Estimates, from a fitted model

Columns: ML-estimated band gap [eV]; ML-estimated bulk modulus K [GPa]
NaMn0.03Cd0.97Sb | 0.46 31.3
Co0.1Fe1.9SiSe4 | 0.9 43.9
Al2Ag2SnS6 | 2.4 38.6
Cs3Bi1.8Sb0.2Br9 | 2.6 12.6
MgZnGeSe4 | 2.3 40.7
Cs6Pt3Br4Cl8 | 2.1 11.6
La3GaCuS6.92O0.08 | 2.5 65
Hg0.98Mn0.02In2Te4 | 1.0 27.5